Estimates for ideal, clean interfaces

estimated r2SCAN+rVV10 gives Fm-3m NaF(100) on I41/amd NbBO4(110) a work of interfacial separation of 0.2 J m⁻².

estimated r2SCAN+rVV10 gives Pm-3m TbMg(111) on Pm-3m NdCd(100) a work of interfacial separation of 1.9 J m⁻².